Estimated by a model fitted to DFT

{"compound": "R-3m RbErO2(10-14) on Fm-3m ThO2(111)", "method": "ML-estimated r2SCAN+rVV10", "work per unit area to separate the interface into two free surfaces [J/m²]": 0.93}